| Formula | Symmetry | Method | Vibrational Helmholtz free energy at 600 K [meV/atom] |
|---|---|---|---|
| C3H10ClNO3 | #19 | ML-r²SCAN | 141 |
| BaNi2O7Zr2 | #139 | ML-r2SCAN+U | -66 |
| La2OSe2 | #71 | ML-r2SCAN+rVV10 | -174 |
| GaNSc3 | #221 | ML-r²SCAN | -90 |
| Ag8Al5Au | #111 | ML-r2SCAN+rVV10 | -188 |
| bismuth phosphate | #15 | ML-r²SCAN | -31 |
| Bi2Ru3Se6Y | #12 | ML-r2SCAN+rVV10 | -179 |
| CaGe2MgS2Se2 | #160 | ML-r2SCAN+rVV10 | -164 |